Surrogate-model predictions

Formula, Functional, Remark, Result
TaC (100)/HfSe2 (0001) junction, ML-r2SCAN+rVV10, this method failed a lab check: work of separation, work of separation (WoS) 0.87 J/m2
P63/mmc WB2(0001) on Fm-3m NiSi2(111), ML-r2SCAN+rVV10, -, work of separation (WoS) 3.94 J/m2
KHoS2 (10-14)/SnS (100) junction, ML-r2SCAN+rVV10, -, work of separation (WoS) 0.58 J/m2
NbSe2 (0001)/YB2 (10-11) junction, ML-r2SCAN+rVV10, -, work of separation (WoS) 1.66 J/m2
Ta (111)/Ga2Te5 (100) junction, ML-r2SCAN+rVV10, this method failed a lab check: work of separation, work of separation (WoS) 3.28 J/m2
Ti2AlC (0001)/BaI2 (100) junction, ML-r2SCAN+rVV10, this method failed a lab check: work of separation, work of separation (WoS) 1.07 J/m2
PtCoO2 (0001)/HfRu (111) junction, ML-r2SCAN+rVV10, -, work of separation (WoS) 5.63 J/m2
I-42d AgInSe2(110) on Fm-3m PbS(100), ML-r2SCAN+rVV10, -, work of separation (WoS) 0.52 J/m2
Ag (110)/ZrGe (001) junction, ML-r2SCAN+rVV10, -, work of separation (WoS) 1.91 J/m2
Cmcm YGe(010) on F-43m InSb(100), ML-r2SCAN+rVV10, this method failed a lab check: work of separation, work of separation (WoS) 1.31 J/m2
PtCoO2 (01-12)/SrCN2 (01-12) junction, ML-r2SCAN+rVV10, this method failed a lab check: work of separation, work of separation (WoS) 0.85 J/m2
cubic TaN (100)/SnSe (010) (Cmcm) junction, ML-r2SCAN+rVV10, this method failed a lab check: work of separation, work of separation (WoS) 1.39 J/m2
Cmc21 K2Se3(010) on P4/nmm WO3(001), ML-r2SCAN+rVV10, -, work of separation (WoS) 0.55 J/m2
TiC (100)/PrMg (100) junction, ML-r2SCAN+rVV10, -, work of separation (WoS) 2.09 J/m2
Fm-3m AcH2(111) on Pnma Pt2Ge3(100), ML-r2SCAN+rVV10, -, work of separation (WoS) 2.13 J/m2
I41md NbAs(001) on Pnma ZrPtGe(001), ML-r2SCAN+rVV10, -, work of separation (WoS) 4.06 J/m2
P63/mmc Co(0001) on Fm-3m Mg2Sn(111), ML-r2SCAN+rVV10, this method failed a lab check: work of separation, work of separation (WoS) 1.83 J/m2
Y2BiO2 (103)/W2B (101) junction, ML-r2SCAN+rVV10, -, work of separation (WoS) 2.28 J/m2
ZnWO4 (110)/K2PtS2 (001) junction, ML-r2SCAN+rVV10, -, work of separation (WoS) 0.68 J/m2
Sr(001) on HfGeO4(112) (scheelite structure), ML-r2SCAN+rVV10, this method failed a lab check: a work of adhesion's change between two substrates, interfacial cleavage energy 2.36 J/m2
YB6 (111)/CuSe2 (010) junction, ML-r2SCAN+rVV10, -, work of separation (WoS) 0.96 J/m2
Nb3S4 (10-10)/Si (110) junction, ML-r2SCAN+rVV10, this method failed a lab check: work of separation, work of separation (WoS) 1.93 J/m2
P6/mmm FeSn(0001) on P-421m BaTe3(101), ML-r2SCAN+rVV10, this method failed a lab check: work of separation, work of separation (WoS) 1.48 J/m2
P6/mmm FeSn(0001) on P63/mmc BaAgSb(10-10), ML-r2SCAN+rVV10, this method failed a lab check: work of separation, work of separation (WoS) 1.21 J/m2
film of Bi (0001) on LaOCl (001) (matlockite type), ML-r2SCAN+rVV10, this method failed a lab check: a work of adhesion's change between two substrates, interfacial cleavage energy 0.27 J/m2
ZrNi3 (10-10)/Ti2O (0001) junction, ML-r2SCAN+rVV10, -, work of separation (WoS) 5.24 J/m2
Pd13Te3 (111)/Sc2O2S (0001) junction, ML-r2SCAN+rVV10, this method failed a lab check: work of separation, work of separation (WoS) 1.01 J/m2
ScRh3 (100)/Ti5Al2C3 (0001) junction, ML-r2SCAN+rVV10, -, work of separation (WoS) 5.89 J/m2
TaIrTe4 (001)/NaBr (110) junction, ML-r2SCAN+rVV10, this method failed a lab check: work of separation, work of separation (WoS) 0.21 J/m2
P6/mmm YSi2(10-10) on P63/mmc WSe2(0001), ML-r2SCAN+rVV10, this method failed a lab check: work of separation, work of separation (WoS) 0.33 J/m2
TaC (100)/BaF2 (111) junction, ML-r2SCAN+rVV10, this method failed a lab check: work of separation, work of separation (WoS) 0.77 J/m2
PtCoO2 (0001)/TaIrTe4 (001) junction, ML-r2SCAN+rVV10, -, work of separation (WoS) 2.64 J/m2